# ML estimates for known or invented materials (not calculations)

According to ML-r2SCAN, the (0001) surface of Ca2Hf7O16 (P-31m) (from the bulk band edges) has an IP of 6.5 eV.

At the ML-HSE06 level, PdHf2O6 (R-3m) shows an optical dielectric constant of 5.7.

At the ML model of a learned potential level, amorphous Sb50Y50 oxynitride with 39% N shows a mass density (ρ) of 5.2 g cm⁻³.

At the ML-RPBE level, the (110) surface of TiPd2Au2 (C2/m) shows an Ead of O using RPBE of -0.3 eV.

According to ML-r2SCAN+rVV10, amorphous Zn47Ti32Ta21 oxide (remark: a learned potential made the glass) has a Young's modulus E of 100 GPa.

According to ML-r2SCAN and r2SCAN+rVV10, ordered CdSe0.75S0.25 (P6_3mc) has a total (electronic + ionic) dielectric constant of 9.

At the ML-r2SCAN level, the (011) surface of MgSiO3 (magnesium metasilicate) (Cmcm) (from the bulk band edges) shows an IP of 8.2 eV.

According to ML-r2SCAN, ZrNi2Ge (Cmcm) has a plasma frequency ωp of 3.7 eV.